Output of a DFT surrogate for materials that may not exist (not calculations)

[an ML model of a dielectric-dependent hybrid + SOC] β-Al1.25In0.5Ga0.25O3/β-Al1.5In0.5O3 heterojunction, coherently strained to (010)-oriented β-Al0.75Ga1.25O3 (remark: this method failed a lab check): conduction-band edge of β-Al1.5In0.5O3 above that of β-Al1.25In0.5Ga0.25O3 = 0.45 eV
[ML-DFT-PBEsol] Rh5 Si9 Zn6 in #62: bulk resistivity at room temperature = 59 uOhm cm